ML-r2SCAN+rVV10 predicts that a-(ZnO)₀.₉₃₆(Y₂O₃)₀.₀₆₄ (remark: a learned potential made the glass) has a formation energy per atom of -1.85 eV/atom.
ML-r2SCAN+rVV10 gives a-(PbO)₀.₆₇₉(La₂O₃)₀.₁₉(WO₃)₀.₁₃₁ (remark: a learned potential made the glass) a formation energy per atom of -2.24 eV/atom.
ML-r2SCAN+rVV10 gives a-(In₂O₃)₀.₃₃₃(GeO₂)₀.₆(SnO₂)₀.₀₆₇ (remark: a learned potential made the glass) a formation energy per atom of -1.76 eV/atom.
ML-r2SCAN+rVV10 gives a-(Y₂O₃)₀.₃₃₃(SiO₂)₀.₄₂₇(HfO₂)₀.₂₄ (remark: a learned potential made the glass) a formation energy per atom of -3.57 eV/atom.
ML-r2SCAN+rVV10 predicts that a-(Ga₂O₃)₀.₃₃₃(In₂O₃)₀.₂₅₂(Al₂O₃)₀.₂₁₆(ZnO)₀.₁₉₈ (remark: a learned potential made the glass) has a formation energy per atom of -2.18 eV/atom.
ML-r2SCAN+rVV10 predicts that amorphous Ga25In19S56 (remark: a learned potential made the glass) has a formation energy per atom of -0.72 eV/atom.
ML-r2SCAN+rVV10 gives a-Si₄₆Sb₂₅Te₁₅Se₁₄ (at.%) (remark: a learned potential made the glass) a formation energy per atom of 0.05 eV/atom.
ML-r2SCAN+rVV10 gives a-(SnO₂)₀.₄₈(ZnO)₀.₁₉(MgO)₀.₁₉(ZrO₂)₀.₁₄ (remark: a learned potential made the glass) a formation energy per atom of -2.21 eV/atom.